Machine-learning estimates, not calculations

formula; space group; case; functional; result
bulk 2H-MoS2; -; Re_Mo substitutional defect as a nearest neighbour of Be substituting for Mo; ML-estimated HSE06; binding energy for Be_Mo(-2) + Re_Mo(+1) → Be_Mo–Re_Mo(-1) 0.88 eV
wurtzite GaN; -; As replacing a Ga atom next to an O_N substitution; ML-estimated HSE06; binding energy of the complex formed via As_Ga(0) + O_N(+1) + 2 e⁻ → As_Ga–O_N(-1) 0.98 eV
hexagonal La2O3; P-3m1; H interstitial beside As substituting for La; ML-predicted HSE06; fixed-charge binding energy for As_La(-2) + H_i(-1) → As_La–H_i(-3) 0.8 eV
monoclinic HfO2; P21/c; substitutional Lu on the Hf site with the Hf-on-O substitution as its nearest neighbour; estimated HSE06; complex binding energy with E_F at the conduction band's bottom -0.12 eV
w-AlN; -; C_i interstitial beside O substituting for N; estimated HSE06; binding energy (positive if they attract) (O_N(+1) + C_i(0) → O_N–C_i(+1)) 0.57 eV
alpha-quartz SiO2; -; Ag in place of one Si atom next to C at a Si site; ML-predicted HSE06; neutral complex dissociation energy 1.52 eV
HfSiO4; I41/amd; Al_Si-Mo_Si complex; ML-HSE06; binding energy (positive if they attract) (between neutral defects) 3.47 eV
InGaZnO4; P2/m; nearest-neighbour pair of a single Mg atom replacing In and an extra H atom between lattice sites, an ordered alloy; surrogate HSE06; binding energy with pair and constituents neutral 3.2 eV
3C-SiC; -; nearest-neighbor pair of substitutional La on the C sublattice and Ga in place of one C atom; estimated HSE06; energy lowering upon pairing, Ga_C(0) + La_C(+2) → Ga_C–La_C(+2) 1.47 eV
2H-WS2; P63/mmc; interstitial Co in the first coordination shell of substitutional Zn on the W site; ML-predicted HSE06; equilibrium binding energy at the conduction band's bottom 1.46 eV
zinc-blende GaAs; -; one Li atom in an interstitial position with Ag occupying one Ga site as its nearest neighbour; estimated HSE06; binding energy of the neutral pair 1.65 eV
rock-salt MgO; -; Br on the O sublattice next to Cl at an interstitial site; estimated HSE06; charge-neutral pair binding energy 3.14 eV
bulk hexagonal BN; -; substitutional Ca on the B site immediately neighbouring one F atom in place of a host N atom; estimated HSE06; binding energy at E_F = the valence band's top 1.99 eV
germanium; -; S_Ge-K_i complex; ML-predicted HSE06; binding energy in the neutral charge state 0.7 eV
zinc-blende InP; -; substitutional Y on the In site and the Sn-on-In substitution on neighbouring sites; ML-predicted HSE06; reaction energy gain for Sn_In(+1) + Y_In(0) → Sn_In–Y_In(+1) 0 eV
rutile TiO2; -; nearest-neighbor pair of a Mn_i interstitial and a H interstitial; ML-estimated HSE06; binding energy (positive if they attract) (H_i(+1) + Mn_i(+2) → H_i–Mn_i(+3)) 0.09 eV
α-Al2O3; -; single S atom replacing O next to P on the Al sublattice; estimated HSE06; binding energy of the -2 complex 1.23 eV
In0.5Ga0.5As, with In and Ga in alternate (001) planes (the real alloy is mostly random); -; P_As-F_i pair; surrogate HSE06; binding energy with the Fermi level at the conduction band's bottom 0.12 eV
monoclinic ZrO2; P21/c; complex of N on the O site and a Na atom at an interstitial site; ML-predicted HSE06; charge-neutral pair binding energy 3.93 eV
beta-Si3N4; P63/m; Li substituting for Si directly beside C on the N sublattice; surrogate HSE06; complex binding energy with E_F at the conduction band's bottom -2.31 eV
rhombohedral LaAlO3; R-3c; Sn atom occupying an Al site paired with a K atom at an interstitial site; surrogate HSE06; binding energy with the Fermi level at the conduction band's bottom 0.24 eV
diamond cubic Si; -; Pt replacing a Si atom next to interstitial Cu; ML-predicted HSE06; pair binding energy (Pt_Si(0) + Cu_i(+1) → Pt_Si–Cu_i(+1)) 0.49 eV
bixbyite In2O3; -; Sr on In's site next to Zr on In's site; ML-predicted HSE06; defect-pair binding energy for Sr_In(0) + Zr_In(+1) → Sr_In–Zr_In(+1) 0.27 eV
zinc-blende AlAs; -; extra Na atom between lattice sites as a nearest neighbour of Mg occupying one Al site; ML-predicted HSE06; neutral complex dissociation energy 2.61 eV